Surrogate-model predictions

## NiAl (110) deposited on Sc2Te3 (001)
ML-estimated r2SCAN+rVV10 results
remark: this method failed a lab check: work of separation
work of separation: 1.17 J m⁻²

## tetragonal HfO2 (001) deposited on HfS3 (001)
ML-estimated r2SCAN+rVV10 results
work of separation: 0.34 J m⁻²

## interface between Mg (0001) and B-ended aluminium diboride-structured AlB2 (0001)
ML-estimated r2SCAN+rVV10 results
remark: this method has passed no lab check, and failed one on pairs that react
work of separation: 2.87 J m⁻²

## ScGe2 (010) deposited on Ir2P (110)
ML-estimated r2SCAN+rVV10 results
work of separation: 3.67 J m⁻²

## P63/mmc TaS2(0001) on Pca21 ZrO2(210)
ML-estimated r2SCAN+rVV10 results
remark: this method failed a lab check: work of separation
work of separation: 0.49 J m⁻²

## Imma BaAg2(112) on P4/mmm CoPt(001)
ML-estimated r2SCAN+rVV10 results
work of separation: 2.44 J m⁻²

## Fm-3m AgCl(100) on P-1 In4Sn3O12(001)
ML-estimated r2SCAN+rVV10 results
work of separation: 0.92 J m⁻²

## Ru (10-10) deposited on NaYS2 (10-14)
ML-estimated r2SCAN+rVV10 results
remark: this method failed a lab check: work of separation
work of separation: 1.65 J m⁻²

## Re (10-10) deposited on HfSiS (001)
ML-estimated r2SCAN+rVV10 results
work of separation: 1.95 J m⁻²

## InAs (100) deposited on SiSe2 (010)
ML-estimated r2SCAN+rVV10 results
work of separation: 0.39 J m⁻²

## ScGe (111) deposited on CaZnF4 (001)
ML-estimated r2SCAN+rVV10 results
remark: this method failed a lab check: work of separation
work of separation: 1.16 J m⁻²

## Ni3B (001) deposited on CaS (100)
ML-estimated r2SCAN+rVV10 results
remark: this method failed a lab check: work of separation
work of separation: 1.67 J m⁻²